Estimates from a network trained on simulations (not simulated directly).

ML-r2SCAN with hybrid band edges run on WS2 monolayer/a-Si0.7Al0.3O1.13N0.48 interface (remark: a learned potential made the glass; this method failed a lab check) finished: electron barrier = 2.11 eV
ML-r2SCAN with HSE06 band edges run on ZrGa2 deposited on ZnO(0001) (remark: this method failed a lab check) finished: electron barrier = -0.97 eV
ML-r2SCAN with HSE06 band edges run on Ni4B3 on AlSb(001) (remark: this method failed a lab check) finished: electron barrier = 0.93 eV
ML-r2SCAN with HSE06 band edges run on RuO2 deposited on c-BN(001) (remark: this method failed a lab check) finished: electron barrier = 4.35 eV
ML-r2SCAN+rVV10 run on glassy 75SiO2·8.7Y2O3·16.3CaO (remark: a learned potential made the glass) finished: Young's modulus = 73 GPa
ML-r2SCAN run on amorphous Zr49La29Hf15Co7 oxide (remark: a learned potential made the glass) finished: static dielectric constant = 23.3
ML-HSE06 run on SiO2 (space group P3221), phosphorus replacing silicon (P_Si) (remark: further charges may be stable) finished: transition level above valence band (0/-1) = 6.21 eV
ML-RPBE run on ZnNiTm (space group Imma), (013) surface plane finished: adsorption energy of H by RPBE = -0.61 eV
ML-r2SCAN with HSE06 band edges run on TiNi2Ga on 6H-SiC(0001) (remark: this method failed a lab check) finished: electron barrier = 0.80 eV
an ML model of a dielectric-dependent hybrid + spin-orbit coupling run on interface of LaxBi1−xInO3 (x = 0.5) with AgTaxSb1−xO3 (x = 0.5), strained to Ba0.5Sr0.5TiO3 (001) (remark: this method failed a lab check) finished: hole barrier from the first layer into the second = 0.48 eV
ML-r2SCAN run on Cu on top of a-HfSiO4, with 4.5 O/nm² at the interface (remark: a learned potential made the glass; this method failed a lab check) finished: effective work function = 5.51 eV
ML-r2SCAN run on Bi5TiNbWO15 (space group Cc) finished: estimated band gap = 2.67 eV
an ML model of a dielectric-dependent hybrid + spin-orbit coupling run on interface of NaSbO3 with LaxY1−xScO3 (x = 0.5), strained to CaTiO3 (001) (remark: this method failed a lab check) finished: hole barrier from the first layer into the second = -1.17 eV
ML-r2SCAN run on Pt3Mo on top of a-SiO2 (remark: a learned potential made the glass; this method failed a lab check) finished: effective work function = 4.88 eV
ML-r2SCAN with HSE06 band edges run on Al20Ga4Fe7 (space group Pm-3), iron-site vacancy (V_Fe), in the growth regime where the defect forms most readily (remark: further charges may be stable) finished: formation energy with Fermi level in mid gap = 1.11 eV
ML-r2SCAN+D3 run on glassy Ga4Ge55Si9Te32 (remark: a learned potential made the glass) finished: formation energy = 0.02 eV/atom